{"compound": "TiSb/4H-SiC(000-1) metal-semiconductor junction", "method": "ML-r2SCAN with HSE06 band edges", "remark": "this method failed a lab check", "electron barrier [eV]": 1.13}
{"compound": "Mo₃Si/AlSb(110) metal-semiconductor junction", "method": "ML-r2SCAN with HSE06 band edges", "remark": "this method failed a lab check", "electron barrier [eV]": 0.86}
{"compound": "ScPd₂Ga/c-BN(001) metal-semiconductor junction", "method": "ML-r2SCAN with HSE06 band edges", "remark": "this method failed a lab check", "electron barrier [eV]": 3.11}
{"compound": "HfAl3 on ZnO(0001)", "method": "ML-r2SCAN with HSE06 band edges", "remark": "this method failed a lab check", "electron barrier [eV]": -0.77}